Properties predicted by machine learning for real and hypothetical materials:

We ran an ML model of the study of adsorption in HSE06 (starting from r²SCAN's structures) on Cd3TeS2(11-2) surface [Cc, #9] and found that its E_ads of CO (HSE06) is -0.20 eV.
We ran an ML model of a learned potential on amorphous Si44Sr37Sc19 oxide and found that its mass density (ρ) is 3.50 g/cm3.
When CuFeICl3 [P1, #1] is calculated with ML-r²SCAN+U+rVV10, the effective mass of a hole (m*_h) is 6.7 m₀.
When a film of Fm-3m Ag (100) on C2/m Lu2Si2O7 (010) is calculated with ML-r²SCAN+rVV10 with HSE06 band edges (remark: this method failed a lab check), the φ_Bn is 3.31 eV.
We ran ML-r2SCAN meta-GGA on tungsten hemicarbide [P-3m1, #164] (remark: without LO-TO splitting) and found that its top zone-centre optical mode is 663 cm^-1.
When Sb (0001)/brookite-type TiO2 (001) is calculated with ML-r²SCAN+rVV10 with HSE06 band edges, the φ_Bn is 0.69 eV.
We ran ML-r²SCAN+rVV10 on a-(Na2O)0.299(HfO2)0.584(PbO)0.117 (remark: a learned potential made the glass) and found that its formation energy is -2.97 eV atom⁻¹.
We ran ML-r²SCAN+rVV10 on Tl2TeO3 [P21/c] and found that its estimated bandgap energy is 2.50 eV.
When the neutral point defect V_La in Mo3La2Nb4 [Immm, #71] (at the La-rich extreme) is calculated with ML-r2SCAN meta-GGA, the formation energy E_f is 2.64 eV.
We ran ML-r2SCAN meta-GGA on a PbTi gate on a-ZrO2 (remark: a learned potential made the glass; this method failed a lab check) and found that its effective work function is 3.85 eV.
We ran ML-RPBE on the (001) surface of Np2O [C2/m] and found that its energy of hydrogen adsorption with the revised Perdew–Burke–Ernzerhof (RPBE) functional is -0.46 eV.
When Mo2Si(11-21) surface [P-31m, #162] is calculated with ML-r2SCAN meta-GGA, the fluorine adsorption energy calculated with the r²SCAN functional is -1.71 eV.
We ran ML-r2SCAN meta-GGA on a-(SiO2)0.492(MgO)0.482(Y2O3)0.026 (remark: a learned potential made the glass) and found that its formation energy is -2.98 eV atom⁻¹.
We ran ML-RPBE on Ba2Sn5SbPd14Au12(015) surface [Immm, #71] and found that its energy of carbon adsorption with the revised Perdew–Burke–Ernzerhof (RPBE) functional is 3.51 eV.
We ran ML-r2SCAN meta-GGA on a neutral Au vacancy in FeCuAu3 [Cmcm] (Au-rich) and found that its formation energy E_f is 0.78 eV.
We ran ML-r2SCAN meta-GGA on K2Pt3Se4 [Fmmm, #69] and found that its mean κ_lat at 300 K with no phonon–isotope scattering (r2SCAN phonon BTE) is 1.46 W/m·K.
When a PdTa gate on a-Al2O3 is calculated with ML-r2SCAN meta-GGA (remark: a learned potential made the glass; this method failed a lab check), the effective work function is 4.27 eV.
When Na (110)/Al-terminated Ta2AlC (0001) is calculated with ML-r²SCAN+rVV10 (remark: this method failed a lab check), the work of interfacial separation per unit area is 1.21 J/m2.
When Hf3NiSb3Te8 [Cmm2, #35] is calculated with ML-r2SCAN meta-GGA, the estimated bandgap energy is 0.00 eV.
We ran ML-HSE06 hybrid DFT on HfGe2O6(100) surface [P21, #4] (from the bulk band edges) and found that its E_vac − E_VBM is 9.55 eV.
We ran ML-r²SCAN+rVV10 with HSE06 band edges on P-4m2 AlGaAs2(100) [zincblende (110)] on Pm-3m BaSnO3(100) and found that its barrier height for holes going from AlGaAs2 to BaSnO3 is 2.62 eV.
We ran ML-r²SCAN with hybrid band edges on an a-TiSiO4 gate dielectric on GaN (remark: a learned potential made the glass; this method failed a lab check) and found that its ΔE_c (TiSiO4 minus GaN) is 1.67 eV.
When BaSiB2S6 [P1, #1] is calculated with ML-r2SCAN meta-GGA (remark: without LO-TO splitting), the top zone-centre optical mode is 719 cm^-1.
We ran ML-r2SCAN meta-GGA on amorphous Ni33Ta24Fe23Hf20 alloy (remark: a learned potential made the glass) and found that its formation energy is -0.06 eV atom⁻¹.